Estimates, from a fitted model

# ML-estimated Debye temperature [K]; ML-estimated formation energy [eV atom⁻¹]
Cd₃Sb₀.₈P₀.₂, 147, -0.05
CsAg₂SeS₆, 172, -0.33
NaFe₃Ir₄O₁₂, 414, -1.26
V₀.₇₁Nb₀.₂₉ (Im3̄m, cubic), 322, -0.06
TaAlIr₂, 311, -0.77
Ge₂GaI, 198, -0.25
Pnma Lu0.6Sc0.4MnSi, 377, -0.64
Ti₀.₆CoC₀.₄ (Pm3̄m, cubic), 498, -0.45
La2PbAl8, 340, -0.42
TiFeGe, 455, -0.55
Si₂P₃Ru₀.₉₈Rh₀.₀₂, 567, -0.49
Zr₃Ir₇, 309, -0.73
KFe₁.₅Ir₀.₅Te₂, 161, -0.48
Ge₃Bi, 201, 0.04
SrGa₀.₆₆Al₀.₃₄Ge, 275, -0.55
Zr₃Mn₂Ga₄, 352, -0.55
Mg₂RuO₄, 517, -2.25
Yb2Ce6Sn9Au6, 197, -0.80
TbCu₄Hg, 256, -0.25
TbCeGe₆Cr₆C₂, 407, -0.38
Sc₂Mo₃N, 387, -0.60
Ca₂ZrSe₂S₂, 276, -2.03
C₂PrPd, 366, -0.39
F-43m CeSbBe, 302, -0.79
Cmmm V5Co, 431, -0.12
BaSm2Cu2SnO7, 362, -2.54
NiSiTe₃, 195, -0.23
Cs₁₂In₄Ir₂₁, 127, 0.06
DyGaPd (P6̄2m, hexagonal), 232, -0.92
TiRh2In, 335, -0.73
V₃Pt₇, 333, -0.36
TmAlSi, 390, -0.63